Estimates from a network trained on simulations for known or invented materials

Th14H24Mg2O18 (P-1, no. 2)
functional: ML-r2SCAN+rVV10 shifted to the HSE06 gap
RI at 589 nm: 2.22

Be3AsICl2 (P21/m)
functional: ML-r2SCAN+rVV10 shifted to the HSE06 gap
RI at 589 nm: 2.12